Estimates, from a fitted model

# ML-estimated electrical resistivity ρ [μΩ·cm]; ML-estimated melting temperature T_m [kelvin]
Ta₃.₆₈Sb₀.₃₂, 80 2600
Fe₁₅Si₃Ni₁₀B₁₀, 110 1500
Eu₂Ga₃N, 140 1400
Fe3Ag3Sn, 55 1100
Ag₂Pb, 27 790
Si₂Bi, 80 860
Gd₂CdGe₂, 70 1700
Ti₂CF, 56 2400
Sr₃Ir₄P₄, 130 1800
Ge2Pd2Tm, 39 1600
SmB₂Rh₂N, 80 2000
Eu₂Si₃Ir, 270 1700
Y₁₁Co₄Ge₆, 180 1500
Hf₃Co₂Sn₃, 110 1700
cubic Si₄Cu₂O (#227), 90 1100
Y₂Al₆Ge₂Au, 45 1300
Ni₃Sn₂Se₂, 46 1000
Y₂MgGe₂, 57 1900
Ti₂Ga₅, 34 1400
Zr₃P, 190 2100
LuNi2Ge2C, 53 1500
Yb₃In₆Sb₂Pd₇, 40 1300
Mn2SiGe, 180 1300
VPPt, 300 1600
MgAu₄Ga₂, 23 890
MoIr₃O, 57 1900
Fe₀.₀₅Mn₀.₉₅, 140 1500
BaDyCo₂O₅, 130 1700
AlMnSb₃, 120 900
EuSiPd, 110 1400
TbSn₂Pd₂, 40 1600
Ca₃AsPb, 310 1500